# Properties predicted by machine learning for known or invented materials (not simulated directly)

Compound  Symmetry  Functional  Result
NaCuThS₃  Cmcm, no. 63  ML-DFT (PBEsol)  bulk modulus B 36.1 GPa
t-CPPD (Ca₂P₂O₇·2H₂O)  -  ML-HSE06 hybrid DFT  electronic part of the relative permittivity (ε_el) 2.49